Machine-learning estimates, not calculations

| Compound | Theory | Work of separation (WoS) [J/m²] |
|---|---|---|
| olivine-type BeAl2O4(010)/hexagonal BeO(11-20) interface | surrogate r2SCAN+rVV10 | 1.2 |
| tetragonal Nb5Te4(100)/monoclinic TaSe3(10-2) interface | surrogate r2SCAN+rVV10 | 0.4 |
| C2/m Ni3Sn4(100) on I4/mmm In(101) | surrogate r2SCAN+rVV10 | 2.1 |
| Pmmn Cu3Sn(100) on Fm-3m Pt(100) | surrogate r2SCAN+rVV10 | 3.8 |